Approximate values: calculated results with some random noise added.

In the approximate r²SCAN description of a Σ = 9 (221) grain boundary in Cu with solute C in interstitial void 3, the ΔE_seg per defect is -0.27 eV.
The value we adopt for the approximate r2SCAN (Ansatz, on a learned potential's structure, mesh ang: 48) ΔE_seg per defect of a Σ11(113) grain boundary in Rh with N in hole 1, in a 2-fold cell is 0.24 eV.
This section concerns a Σ17(410) copper grain boundary with sulfur replacing the host atom at the compact site, whose ΔE_seg per defect in approximate r²SCAN is -1.0 eV.
For the ΔE_seg per defect for the vacancy-containing Σ3(111) Mo grain boundary (large-volume atomic site vacant, 2-fold supercell), the approximate r2SCAN (Ansatz, on a learned potential's structure, mesh ang: 32) value is about -2.47 eV.
The approximate r2SCAN (Ansatz, on a learned potential's structure, coarse mesh) functional places the ΔE_seg per defect for a (21-30) grain boundary in Ru with O in hole 1 at -2.08 eV.
Turning to a Σ5(210) grain boundary in Rh with P at interstitial site 1 and Si at interstitial site 2, the approximate r2SCAN (Ansatz, on a learned potential's structure, coarse mesh) ΔE_seg per defect amounts to -1.07 eV.
For the ΔE_seg per defect of a Σ11(113) boundary in Cu with one C interstitial (site 1) per 2-fold supercell, approximate r2SCAN (VASP, on a learned potential's structure, cutoff ev: 450, mesh ang: 32) yields about -0.6 eV.
For a system consisting of a Σ11(113) GB in Cu with interstitial O (site 1) and substitutional C (open site), the approximate r2SCAN (VASP, on a learned potential's structure, coarse mesh) ΔE_seg per defect is -0.6 eV.
Applied to a Σ5 twist (100) grain boundary in Co with F in hole 3 and C for its roomy atom and B for its tight atom, approximate r²SCAN gives the ΔE_seg per defect as -1.27 eV.
Approximate r2SCAN (Ansatz, on a learned potential's structure, mesh ang: 24, spin orbit: True) puts the ΔE_seg per defect for the W Σ3(112) grain boundary with Si substituted at the tight site at about -0.3 eV.
Approximate r²SCAN predicts the ΔE_seg per defect for a (10-11) Ru GB with O solute in interstitial void 2 to be -1.81 eV.
The approximate r²SCAN ΔE_seg per defect for a (10-11) GB in ruthenium decorated with N in void 3, in a supercell 2 times the size of the base cell is about -0.4 eV.
The approximate r2SCAN (VASP, on a learned potential's structure, coarse mesh) ΔE_seg per defect for a Σ9(221) copper bicrystal with carbon impurities occupying the boundary's interstitial positions 2 and 3 as well as its large-volume substitutional position is about -0.94 eV.
Modelling a Σ3(112) W grain boundary co-doped with H at interstitial position 1 and Si on the large-volume W site (3-fold cell) with approximate r²SCAN, one finds that the ΔE_seg per defect is about -0.42 eV.
In approximate r²SCAN, the ΔE_seg per defect associated with a Σ17(410) grain boundary in Ir, second form, with S in hole 1 and N for its roomy atom, in a 2-fold cell is about -1.2 eV.
In the approximate LDA (Quantum ESPRESSO, on a learned potential's structure, mesh ang: 32) description of the Ir Σ3(111) grain boundary with Si substituted at the loose site (3× supercell), the ΔE_seg per defect is about 0.19 eV.
